Ti0.71V0.29N possesses an ML-estimated hardness of 14.1 GPa.